Formula; Symmetry; System; Theory; Remark; Result
Th4Ge3S; I4/mmm; -; ML-r2SCAN+rVV10; -; bulk elastic modulus 99 GPa
triclinic C₁₂H₁₆ClMgN₄O₅; No. 2; -; ML-r2SCAN+rVV10; -; estimated band-gap energy 3.15 eV
VTe₂–1L SnO interface; -; -; ML-r2SCAN+rVV10; -; unrelaxed W_sep 0.23 J m-2
triclinic AcCr₃F₉GaMoO₃; No. 2; -; ML-DFT (r2SCAN); -; effective mass (holes) 14.0 m₀
Tl2Mn7Fe4O20(OH)2; Cm; -; ML-r2SCAN+U; -; ΔHf -1.68 eV/atom
Pd6Cu5Te; P1; -; ML-DFT (r2SCAN); -; modulus of rigidity 38.2 GPa
monoclinic Ba₅SnTe₆; No. 12; As atom occupying a Te lattice site; ML-r2SCAN+rVV10 with HSE06 band edges; further charges may be stable; E(0/−1) - E_VBM 0.73 eV
amorphous Ga₀.₆₆Te₀.₁₃Se₀.₂₁; -; -; ML-r2SCAN+rVV10; a learned potential made the glass; density 5.27 g/cc
rhombohedral Cl₁₂Cu₆K; No. 148; -; ML-hybrid DFT (HSE06); -; estimated band-gap energy 0.00 eV
cubic SrHg (100)/tetragonal PtS (101) interface; -; -; ML-r2SCAN+rVV10 with HSE06 band edges; this method failed a lab check; n-type barrier height 0.64 eV
LiPb4GdTh6Cl36; P1; Li vacancy, in the growth that favours it most; ML-r2SCAN+rVV10 with HSE06 band edges; further charges may be stable; defect formation energy E^f for a mid-gap Fermi level -0.07 eV
amorphous Al₀.₄₅B₀.₃₆Zr₀.₁₉O₁.₅₉₅; -; -; ML-r2SCAN with HSE06's shift; "a learned potential made the glass; this method failed a lab check"; estimated Tauc gap 5.62 eV
Ti₃Ba on a-HfSiO₄; -; -; ML-DFT (r2SCAN); "a learned potential made the glass; this method failed a lab check"; Φm,eff 3.58 eV
orthorhombic B₆Nb₄Ta; No. 38; neutral missing Nb atom, Nb-rich conditions; ML-DFT (r2SCAN); -; ΔEf 3.50 eV
orthorhombic CrMg₃N₄; No. 31; -; ML-DFT (r2SCAN); -; modulus of rigidity 60 GPa
tetragonal Ga₂MgO₄; No. 91; neutral missing Ga atom, Ga-rich conditions; ML-DFT (r2SCAN); -; ΔEf 9.70 eV